Estimated by a model fitted to DFT

{"formula": "zinc-blende ZnS", "case": "Co_i migration, 1+ charge state", "xc": "ML-estimated DFT (r2SCAN)", "migration barrier [eV]": 0.61}
{"formula": "GaP", "sg": "F-43m", "case": "Co migration by the interstitial mechanism, zinc-blende, charge +1", "xc": "ML-estimated DFT (r2SCAN)", "migration barrier [eV]": 0.67}
{"formula": "wurtzite gallium mononitride", "case": "F_i migration, 1+ charge state", "xc": "ML-estimated DFT (r2SCAN)", "migration barrier [eV]": 1.84}
{"formula": "rutile titanium(IV) oxide", "case": "Ba_i migration, 2+ charge state", "xc": "ML-estimated DFT (r2SCAN)", "migration barrier [eV]": 1.59}